| Compound | Symmetry | Method | States at the Fermi level [per eV per atom] |
|---|---|---|---|
| Al1 Ca6 Pr1 | No. 139 | ML-DFT (r2SCAN) | 0.82 |
| tetragonal LaCoPdSnSb | P4/nmm, No. 129 | ML-DFT (r2SCAN) | 0.441 |
| cubic Hf<sub>2</sub>IrNi | Fm-3m, No. 225 | ML-DFT (r2SCAN) | 0.72 |
| trigonal Y<sub>2</sub>Ag<sub>12</sub>Si<sub>7</sub> | P-3, No. 147 | ML-DFT (r2SCAN) | 0.283 |
| monoclinic TaZr<sub>2</sub>Se<sub>6</sub> | C2/m, No. 12 | ML-r²SCAN+rVV10 | 0.335 |
| orthorhombic Y<sub>4</sub>Hf<sub>9</sub>Cu<sub>6</sub>Ni<sub>6</sub>Pb<sub>4</sub> | Cmmm, No. 65 | ML-DFT (r2SCAN) | 0.534 |
| orthorhombic Ir<sub>4</sub>Si<sub>3</sub> | Pnma, No. 62 | ML-DFT (r2SCAN) | 0.318 |
| tetragonal BaIn<sub>8</sub> | I4/mmm, No. 139 | ML-DFT (r2SCAN) | 0.444 |
| orthorhombic ZrNbAl<sub>2</sub> | Pnma, No. 62 | ML-DFT (r2SCAN) | 0.457 |
| orthorhombic V<sub>2</sub>Pt<sub>5</sub>Ga | Aem2, No. 39 | ML-DFT (r2SCAN) | 0.539 |
| orthorhombic ScAuGe<sub>2</sub> | Imm2, No. 44 | ML-DFT (r2SCAN) | 0.368 |
| rhombohedral Ag<sub>3</sub>In<sub>2</sub>O<sub>4</sub> | R-3m, No. 166 | ML-DFT (r2SCAN) | 0.127 |
| tetragonal Sc<sub>5</sub>Mn<sub>6</sub>AgSn<sub>10</sub>Au<sub>2</sub> | P4mm, No. 99 | ML-DFT (r2SCAN) | 0.478 |
| tetragonal Ti<sub>2</sub>Ag<sub>2</sub>GeSiP<sub>2</sub> | P-4m2, No. 115 | ML-DFT (r2SCAN) | 0.233 |
| rhombohedral La<sub>4</sub>Te<sub>3</sub> | R-3m, No. 166 | ML-r²SCAN+rVV10 | 0.546 |
| GdRu3Pt | Pm-3m | ML-DFT (r2SCAN) | 0.90 |
| MgZrCo2 | P4/mmm | ML-DFT (r2SCAN) | 0.297 |
| monoclinic BaPd<sub>3</sub>Bi<sub>2</sub> | C2/m, No. 12 | ML-DFT (r2SCAN) | 0.479 |
| tetragonal SrNiGeSi<sub>2</sub> | I4mm, No. 107 | ML-DFT (r2SCAN) | 0.307 |
| orthorhombic Mn<sub>4</sub>AgSn<sub>3</sub>Bi<sub>4</sub> | Pmmm, No. 47 | ML-DFT (r2SCAN) | 0.450 |
| orthorhombic Mg<sub>9</sub>Ga<sub>39</sub>Ag<sub>3</sub>SnO<sub>2</sub> | Pmm2, No. 25 | ML-DFT (r2SCAN) | 0.280 |
| La6GeCo3S2 | C2/m | ML-r²SCAN+rVV10 | 0.512 |
| orthorhombic Mg<sub>3</sub>Pd<sub>5</sub> | Cmmm, No. 65 | ML-DFT (r2SCAN) | 0.309 |
| orthorhombic Pu<sub>4</sub>S<sub>3</sub>Se | Cmmm, No. 65 | ML-r²SCAN+rVV10 | 0.591 |
| orthorhombic TiZrZn<sub>4</sub> | Pmmm, No. 47 | ML-DFT (r2SCAN) | 0.638 |
| InCo2FeB | P4/mmm | ML-DFT (r2SCAN) | 0.427 |
| Ba2Au3Sn4Pb | P-4m2 | ML-DFT (r2SCAN) | 0.365 |
| Y8Sc4Si9 | Cmcm | ML-DFT (r2SCAN) | 0.513 |
| monoclinic La<sub>6</sub>SiSe<sub>3</sub>S<sub>2</sub> | C2/m, No. 12 | ML-r²SCAN+rVV10 | 0.426 |
| Co3Al9Sn | P63/mmc | ML-DFT (r2SCAN) | 0.307 |
| monoclinic La<sub>8</sub>CuAl<sub>2</sub> | C2/m, No. 12 | ML-DFT (r2SCAN) | 0.90 |
| orthorhombic Co<sub>6</sub>Ge<sub>2</sub>Si | Amm2, No. 38 | ML-DFT (r2SCAN) | 0.475 |